ML-r2SCAN predicts that Ca<sub>4</sub>Rh<sub>3</sub>Zn (Pmm2, orthorhombic) has a shear elastic modulus of 23.7 GPa.
ML-r2SCAN+rVV10 gives SrYbPBr (R3m, rhombohedral) a shear elastic modulus of 28.3 GPa.
ML-r2SCAN+U predicts that Ga<sub>8</sub>Zn<sub>7</sub>O<sub>19</sub> (C2/c, monoclinic) has a shear elastic modulus of 64 GPa.
ML-r2SCAN gives Zr<sub>4</sub>TaC<sub>5</sub> (I4/mmm, tetragonal) a shear elastic modulus of 193 GPa.
ML-r2SCAN gives Y4Al3V3C9 (I4/mmm) a shear elastic modulus of 108 GPa.
ML-r2SCAN+rVV10 predicts that CaMgSc4C2S4 (P-1) has a shear elastic modulus of 74 GPa.
ML-r2SCAN+U predicts that ZrFe<sub>2</sub>W<sub>2</sub>O<sub>10</sub> (P-1, triclinic) has a shear elastic modulus of 64 GPa.
ML-r2SCAN+U predicts that Nd<sub>9</sub>O<sub>14</sub> (P-1, triclinic) has a shear elastic modulus of 49 GPa.